ML estimates for known or invented materials (not calculations).

[ML-r2SCAN] InMo2SbO7 (Imma, no. 74), at 300 K: lattice thermal conductivity without isotope scattering = 4.5 W/(m·K)
[ML-r2SCAN, from the Fermi surface] Y2Mg3 (I4/mmm): average unscreened plasma frequency = 3.36 eV
[ML-r2SCAN, quasi-harmonic to first order] AgSbSe2 (Pnma, no. 62): r²SCAN orientation-averaged coefficient of linear thermal expansion at 300 K = 16.7 10⁻⁶/K
[ML-r2SCAN+rVV10] In3AgP2S2 (001) (P-4m2, no. 115), from the bulk band edges: valence band maximum below the vacuum level = 5.49 eV
[ML-r2SCAN+rVV10] PuBr3-type DyCl3(001)/hexagonal GdInO3(11-20) stack (remark: this method failed a lab check): work of separation W_sep = 0.59 J/m^2
[ML-r2SCAN] Rb2SrPa2O7 (I4/mmm): E_f = -3.30 eV/atom
[ML-PBEsol] Y5S7 (C2/m, no. 12): E_f = -2.19 eV/atom
[ML-r2SCAN+rVV10 with HSE06 band edges] tetragonal BaTe3(101)/orthorhombic Ca2Ga2O5(110) stack: valence band lineup (BaTe3 measured from Ca2Ga2O5) = 1.10 eV
[ML-r2SCAN] Sc6Si3Ag12Rh7 (P1, no. 1): plasma energy ħω_p (r2SCAN) = 2.83 eV
[ML-HSE06] alumotantite (TaAlO4): predicted electronic band gap = 4.90 eV
[ML-HSE06] Mo2ZnBaO8 (0001) (P-3m1, no. 164), from the bulk band edges: valence band maximum below the vacuum level = 7.06 eV
[ML-r2SCAN+rVV10] Ba5Nb3O12F (P63/m), (10-10) surface: valence band maximum below the vacuum level = 5.42 eV
[ML-r2SCAN+rVV10] Al2BeS4 (100) (I-4, no. 82): valence band maximum below the vacuum level = 6.59 eV
[ML-r2SCAN+rVV10] R3c BiFeO3(11-20) on P4/nmm NdOBr(001) (remark: this method failed a lab check): work of separation W_sep = 0.45 J/m^2
[ML-r2SCAN+rVV10] ZnRb2GeS4 (Fddd, no. 70): conduction-band effective mass = 0.73 m_e
[ML-r2SCAN+rVV10] Hf2InTe2S2 (R-3m): predicted electronic band gap = 0.00 eV
[ML-r2SCAN] amorphous Zr43Pt39La18 oxide (remark: a learned potential made the glass): low-frequency dielectric constant = 19.7
[ML-r2SCAN+U] UCo7O6 (R3, no. 146) (remark: without LO-TO splitting): highest-frequency Γ mode without LO–TO splitting = 627 cm-1
[ML-r2SCAN+rVV10] NbSrTlS4 (P21/m, no. 11): hole eff. mass = 1.22 m_e
[ML-r2SCAN with HSE06 band edges] Cd2Si2AsP3 (C2), Ag on P's site, in the growth that favours it most (remark: further charges may be stable): formation energy ΔEf with the Fermi level at the center of the bandgap = 2.12 eV
[ML-r2SCAN+U] NbMnZn2O6 (P21/m, no. 11), at 300 K: lattice thermal conductivity without isotope scattering = 3.6 W/(m·K)
[ML-r2SCANh] ZrCaSrTe4 (P2/m, no. 10): εs = 21.6
[ML-r2SCAN+rVV10 with HSE06 band edges] monolayer h-BN in contact with Pt(100) (remark: this method failed a lab check): electron injection barrier = 3.86 eV
[ML-r2SCAN+rVV10] amorphous Sn0.35Bi0.29In0.23Al0.13O1.675 (remark: a learned potential made the glass): density ρ = 6.95 g/cc